Output of a DFT surrogate.

[an ML model of a dielectric-dependent hybrid + spin-orbit coupling] LaGa0.75Sc0.25O3/K0.5Na0.5TaO3 heterostructure, (001) orientation, at the in-plane lattice constant of PrScO3 (remark: this method failed a lab check): valence-band offset (LaGa0.75Sc0.25O3 minus K0.5Na0.5TaO3) = 0.01 eV
[an ML model of a dielectric-dependent hybrid + spin-orbit coupling] Sr0.5Pb0.5TiO3/Sr0.5Pb0.5Zr0.5Ti0.5O3 heterostructure, (001) orientation, at the in-plane lattice constant of GdScO3 (remark: this method failed a lab check): valence-band offset (Sr0.5Pb0.5TiO3 minus Sr0.5Pb0.5Zr0.5Ti0.5O3) = 0.07 eV
[an ML model of a dielectric-dependent hybrid + spin-orbit coupling] KTa0.5Nb0.5O3/K0.5Na0.5NbO3 on CaZr0.5Ge0.5O3(001) (remark: this method failed a lab check): valence-band offset (KTa0.5Nb0.5O3 minus K0.5Na0.5NbO3) = -0.11 eV
[an ML model of a dielectric-dependent hybrid + spin-orbit coupling] β-Al0.5In0.5GaO3/β-(Al0.75Ga0.25)2O3 heterostructure, (−201) orientation, at the in-plane lattice constant of β-Ga2O3 (remark: this method failed a lab check): valence-band offset (β-Al0.5In0.5GaO3 minus β-Al1.5Ga0.5O3) = 0.77 eV
[an ML model of a dielectric-dependent hybrid + spin-orbit coupling] Sr0.5Ca0.5TiO3/BiLuO3 heterostructure, (001) orientation, at the in-plane lattice constant of SrTiO3 (remark: this method failed a lab check): valence-band offset (Sr0.5Ca0.5TiO3 minus BiLuO3) = -1.08 eV
[an ML model of a dielectric-dependent hybrid + spin-orbit coupling] NaNbO3/YGa0.75Lu0.25O3 heterostructure, (001) orientation, at the in-plane lattice constant of KTa0.25Nb0.75O3 (remark: this method failed a lab check): valence-band offset (NaNbO3 minus YGa0.75Lu0.25O3) = 0.02 eV
[an ML model of a dielectric-dependent hybrid + spin-orbit coupling] BaTiO3/Ca0.5Pb0.5Sn0.25Ti0.75O3 on CaZrO3(001) (remark: this method failed a lab check): valence-band offset (BaTiO3 minus Ca0.5Pb0.5Sn0.25Ti0.75O3) = -0.80 eV
[an ML model of a dielectric-dependent hybrid + spin-orbit coupling] β-(In0.125Ga0.875)2O3/β-Al1.25In0.5Ga0.25O3 heterostructure, (010) orientation, at the in-plane lattice constant of β-Al0.75In0.25GaO3 (remark: this method failed a lab check): valence-band offset (β-In0.25Ga1.75O3 minus β-Al1.25In0.5Ga0.25O3) = 0.12 eV
[an ML model of a dielectric-dependent hybrid + spin-orbit coupling] PbHf0.75Sn0.25O3/PbSnO3 heterostructure, (001) orientation, at the in-plane lattice constant of SrTiO3 (remark: this method failed a lab check): valence-band offset (PbHf0.75Sn0.25O3 minus PbSnO3) = 0.26 eV
[an ML model of a dielectric-dependent hybrid + spin-orbit coupling] La0.5Y0.5Sc0.75Lu0.25O3/LaScO3 heterostructure, (001) orientation, at the in-plane lattice constant of AgTaO3 (remark: this method failed a lab check): valence-band offset (La0.5Y0.5Sc0.75Lu0.25O3 minus LaScO3) = 0.19 eV
[an ML model of a dielectric-dependent hybrid + spin-orbit coupling] β-Al0.5Ga1.5O3/β-Al1.5In0.5O3 on β-Al1.5Ga0.5O3(−201) (remark: this method failed a lab check): valence-band offset (β-Al0.5Ga1.5O3 minus β-Al1.5In0.5O3) = -0.07 eV
[an ML model of a dielectric-dependent hybrid + spin-orbit coupling] PbHf0.5Sn0.5O3/PbHfO3 on Sr0.5Pb0.5ZrO3(001) (remark: this method failed a lab check): valence-band offset (PbHf0.5Sn0.5O3 minus PbHfO3) = -0.18 eV
[an ML model of a dielectric-dependent hybrid + spin-orbit coupling] YScO3/SrHf0.25Ge0.75O3 heterostructure, (001) orientation, at the in-plane lattice constant of LaGaO3 (remark: this method failed a lab check): valence-band offset (YScO3 minus SrHf0.25Ge0.75O3) = 0.14 eV
[an ML model of a dielectric-dependent hybrid + spin-orbit coupling] β-Al0.75In0.5Ga0.75O3/β-Al0.75In0.25GaO3 heterostructure, (010) orientation, at the in-plane lattice constant of β-In0.25Ga1.75O3 (remark: this method failed a lab check): valence-band offset (β-Al0.75In0.5Ga0.75O3 minus β-Al0.75In0.25GaO3) = -0.01 eV
[an ML model of a dielectric-dependent hybrid + spin-orbit coupling] KTa0.75Sb0.25O3/SrSnO3 heterostructure, (001) orientation, at the in-plane lattice constant of Ba0.5Sr0.5Zr0.25Ti0.75O3 (remark: this method failed a lab check): valence-band offset (KTa0.75Sb0.25O3 minus SrSnO3) = 0.27 eV
[an ML model of a dielectric-dependent hybrid + spin-orbit coupling] β-Al0.25In0.25Ga1.5O3/β-Al1.25Ga0.75O3 on β-Al0.25Ga1.75O3(−201) (remark: this method failed a lab check): valence-band offset (β-Al0.25In0.25Ga1.5O3 minus β-Al1.25Ga0.75O3) = 0.42 eV
[an ML model of a dielectric-dependent hybrid + spin-orbit coupling] KNbO3/BaSnO3 heterostructure, (001) orientation, at the in-plane lattice constant of LaAl0.5Y0.5O3 (remark: this method failed a lab check): valence-band offset (KNbO3 minus BaSnO3) = 0.59 eV
[an ML model of a dielectric-dependent hybrid + spin-orbit coupling] NaTaO3/AgTa0.5Nb0.5O3 heterostructure, (001) orientation, at the in-plane lattice constant of K0.5Ag0.5TaO3 (remark: this method failed a lab check): valence-band offset (NaTaO3 minus AgTa0.5Nb0.5O3) = -0.80 eV
[an ML model of a dielectric-dependent hybrid + spin-orbit coupling] PbGeO3/NaTaO3 heterostructure, (001) orientation, at the in-plane lattice constant of Sr0.5Ca0.5TiO3 (remark: this method failed a lab check): valence-band offset (PbGeO3 minus NaTaO3) = 1.24 eV
[an ML model of a dielectric-dependent hybrid + spin-orbit coupling] SrZr0.5Ti0.5O3/Sr0.5Ca0.5SnO3 heterostructure, (001) orientation, at the in-plane lattice constant of SrTiO3 (remark: this method failed a lab check): valence-band offset (SrZr0.5Ti0.5O3 minus Sr0.5Ca0.5SnO3) = 0.58 eV
[an ML model of a dielectric-dependent hybrid + spin-orbit coupling] K0.5Na0.5TaO3/K0.5Ag0.5TaO3 on Na0.5Ag0.5NbO3(001) (remark: this method failed a lab check): valence-band offset (K0.5Na0.5TaO3 minus K0.5Ag0.5TaO3) = -0.47 eV
[an ML model of a dielectric-dependent hybrid + spin-orbit coupling] Ba0.5Ca0.5Hf0.25Sn0.75O3/SrSn0.5Ti0.5O3 on KTaO3(001) (remark: this method failed a lab check): valence-band offset (Ba0.5Ca0.5Hf0.25Sn0.75O3 minus SrSn0.5Ti0.5O3) = -0.39 eV
[an ML model of a dielectric-dependent hybrid + spin-orbit coupling] La0.5Y0.5InO3/SrZrO3 on PrScO3(001) (remark: this method failed a lab check): valence-band offset (La0.5Y0.5InO3 minus SrZrO3) = 0.71 eV
[an ML model of a dielectric-dependent hybrid + spin-orbit coupling] BiScO3/La0.5Bi0.5Al0.25In0.75O3 heterostructure, (001) orientation, at the in-plane lattice constant of SrTiO3 (remark: this method failed a lab check): valence-band offset (BiScO3 minus La0.5Bi0.5Al0.25In0.75O3) = 0.17 eV